Estimates, from a fitted model

# ML-estimated lattice parameter a [nm]; ML-estimated formation enthalpy [eV/atom]; ML-estimated melting point [K]
KCl<sub>0.03</sub>Br<sub>0.97</sub> [Fm-3m, #225] 0.69 -2.0 982
Cu<sub>2</sub>NiGeSe<sub>4</sub> [I-42m, #121] 0.558 -0.31 940
Mn<sub>2.9</sub>Ca<sub>0.1</sub>InN<sub>0.89</sub> [Pm-3m, #221] 0.407 -0.33 1351
Nd<sub>14</sub>H<sub>3</sub>Ir<sub>6</sub>O<sub>36</sub> [R-3c, #167] 0.93 -2.7 1825
GaAlNiO4 [Fd-3m] 0.81 -2.5 2044
HgZr4N8H6 [I41/a] 0.80 -0.8 1166
Fe<sub>0.16</sub>Te<sub>0.84</sub> [Im-3m, #229] 0.87 -0.05 796
Ba<sub>2</sub>CoSO<sub>6</sub> [Fm-3m, #225] 0.78 -2.4 1497
Nb2SiLu3 [P63/mmc] 0.68 -0.39 1820
Nb<sub>0.04</sub>Ta<sub>0.96</sub>N<sub>0.81</sub>O<sub>0.13</sub> [P-62m, #189] 0.584 -1.3 2689
Cu<sub>3</sub>W [P6<sub>3</sub>/mmc, #194] 0.419 0.18 1440
In2Mo2O7 [Fd-3m] 1.05 -1.9 1742
K<sub>2</sub>BH<sub>4</sub>IO<sub>4</sub> [P4/nmm, #129] 0.84 -1.6 753
Ba<sub>3</sub>PN<sub>3</sub> [P6<sub>3</sub>/m, #176] 0.95 -1.0 1308
AlCS [P-62m, #189] 0.341 -0.58 1342
Ba<sub>21</sub>Mn<sub>40</sub> [P31m, #157] 0.76 0.09 1084
V<sub>0.32</sub>Ti<sub>0.68</sub> [Im-3m, #229] 0.335 0.00 1667
Gd<sub>3</sub>Ti<sub>7</sub> [P6<sub>3</sub>/mmc, #194] 0.547 -0.04 1508
KSb(AsO4)2 [R-3] 0.566 -1.6 1196
Sc3SnC [Pm-3m] 0.444 -0.9 2259
LuAsPd [F-43m, #216] 0.610 -1.2 1764
Co<sub>3</sub>InCl<sub>3</sub>F<sub>6</sub> [P6<sub>3</sub>/m, #176] 0.74 -2.0 946
Ce2IrO2 [I4/mmm] 0.472 -2.6 2226
Ba<sub>2</sub>CaAg<sub>2</sub>(SeO)<sub>2</sub> [I4/mmm, #139] 0.436 -2.0 1598
LaInBi<sub>2</sub> [P6/mmm, #191] 0.603 -0.68 1069
CCuHg<sub>2</sub> [P4/mmm, #123] 0.366 0.45 770
BiP<sub>0.8</sub>As<sub>0.2</sub> [R3m, #160] 0.448 -0.02 724
CaCu2As2 [I4/mmm] 0.411 -0.58 1269
SiSO [P4/nmm, #129] 0.518 -2.0 1170
Ba<sub>0.95</sub>Sr<sub>0.05</sub>Be<sub>2</sub>Sb<sub>2</sub> [P-3m1, #164] 0.441 -0.49 1516
Rb<sub>3</sub>Fe<sub>2</sub>Br<sub>9</sub> [P6<sub>3</sub>/mmc, #194] 0.74 -1.3 751
Eu2O2CN2 [P-3m1] 0.430 -2.1 1690